Neural-network predictions for materials that may not exist (not calculations):

When the GaP(100)/TiC(100) interface is calculated with ML-r2SCAN+rVV10 (remark: this method failed a lab check), the work of separation W_sep is 1.74 J/m².
When the Mn2Au(110)/NdS(100) interface is calculated with ML-r2SCAN+rVV10 (remark: this method failed a lab check), the work of separation W_sep is 1.60 J/m².
We ran ML-r2SCAN+rVV10 on the AgCoO2(0001)/RuAl(100) interface, lattice match 2 (remark: this method failed a lab check) and found that its work of separation W_sep is 3.37 J/m².
When P63/mmc Ti(0001) on P-6m2 ZrTe(10-11) is calculated with ML-r2SCAN+rVV10 (remark: this method failed a lab check), the work of separation W_sep is 3.06 J/m².
When the FeAl3Si2(001)/Li3P(10-11) interface, lattice match 2 is calculated with ML-r2SCAN+rVV10 (remark: this method failed a lab check), the work of separation W_sep is 1.53 J/m².
We ran ML-r2SCAN+rVV10 on R-3c AlF3(10-14) on F-43m GaP(110) (remark: this method failed a lab check) and found that its work of separation W_sep is 0.66 J/m².
We ran ML-r2SCAN+rVV10 on the Ba3GeO(010)/hexagonal MoS2(0001) interface (remark: this method failed a lab check) and found that its work of separation W_sep is 0.65 J/m².
We ran ML-r2SCAN+rVV10 on Fd-3m LaNi2(111) on Fm-3m Cu(100) (remark: this method failed a lab check) and found that its work of separation W_sep is 2.65 J/m².
We ran ML-r2SCAN+rVV10 on the Ba2PbO4(001)/Ge(111) interface (remark: this method failed a lab check) and found that its work of separation W_sep is 1.39 J/m².
When P2/c InTaO4(110) on I4/mmm Bi2O2Se(101) is calculated with ML-r2SCAN+rVV10 (remark: this method failed a lab check), the work of separation W_sep is 0.83 J/m².
When the Bi2Te2Se(0001)/OsSi(100) interface, lattice match 2 is calculated with ML-r2SCAN+rVV10 (remark: this method failed a lab check), the work of separation W_sep is 1.24 J/m².
We ran ML-r2SCAN+rVV10 on the WS2(0001)/NaCl(100) interface (remark: this method failed a lab check) and found that its work of separation W_sep is 0.26 J/m².